BaGdGe2Zn2 (#194) by ML-r2SCAN, quasi-harmonic to first order -> mean linear thermal expansion at 300 K by r2SCAN 13.3 10⁻⁶/K
Nb5Si3 (#140) by ML-r2SCAN meta-GGA -> mean linear thermal expansion at 300 K 6.4 ppm/K